Properties predicted by machine learning (not first-principles results):

With ML-r2SCAN shifted to the HSE06 gap, we obtain for NaGaO2 (R-3m) an estimated blueshift of the absorption onset from the bandgap of 0.210 eV.
Calculations on monoclinic BaLa3Fe4O10 (#9) with ML-r2SCAN+U shifted to the HSE06 gap yield an estimated blueshift of the absorption onset from the bandgap of 0.134 eV.
With ML-r2SCAN shifted to the HSE06 gap, we obtain for ZrMoO5 (P-1) an estimated blueshift of the absorption onset from the bandgap of 0.241 eV.
With ML-r2SCAN shifted to the HSE06 gap, we obtain for rhombohedral K2SrBe2F8 (#166) an estimated blueshift of the absorption onset from the bandgap of 0.203 eV.
With ML-r2SCAN+U shifted to the HSE06 gap, we obtain for triclinic KCuBr2F (#2) an estimated blueshift of the absorption onset from the bandgap of 0.103 eV.
With ML-r2SCAN shifted to the HSE06 gap, we obtain for monoclinic Cs2MgFe(CN)6 (#14) an estimated blueshift of the absorption onset from the bandgap of 0.103 eV.
With ML-r2SCAN shifted to the HSE06 gap, we obtain for tetragonal Cs2NaHoF6 (#87) (remark: 4f levels left out) an estimated blueshift of the absorption onset from the bandgap of 0.112 eV.
With ML-r2SCAN shifted to the HSE06 gap, we obtain for MnV6Cu2O18 (P21/c) an estimated blueshift of the absorption onset from the bandgap of 0.058 eV.
With ML-r2SCAN+rVV10 shifted to the HSE06 gap, we obtain for orthorhombic In2PoS5 (#36) an estimated blueshift of the absorption onset from the bandgap of 0.333 eV.
With ML-r2SCAN+rVV10 shifted to the HSE06 gap, we obtain for tetragonal ordered AgI0.5Br0.25Cl0.25 (#121) an estimated blueshift of the absorption onset from the bandgap of 0.048 eV.
Calculations on SrTiSi3O9 (P-6c2) with ML-r2SCAN shifted to the HSE06 gap yield an estimated blueshift of the absorption onset from the bandgap of 0.104 eV.
With ML-r2SCAN shifted to the HSE06 gap, we obtain for monoclinic V2NiAlO6 (#14) an estimated blueshift of the absorption onset from the bandgap of 0.050 eV.